# Values estimated by a neural network for materials that may not exist

When a MgZnO (Mg fraction 0.125)/InN heterostructure grown on ZnO(10−10) is calculated with ML-HSE06+SOC (remark: this method failed a lab check), the hole barrier from the first layer into the second is -0.75 eV.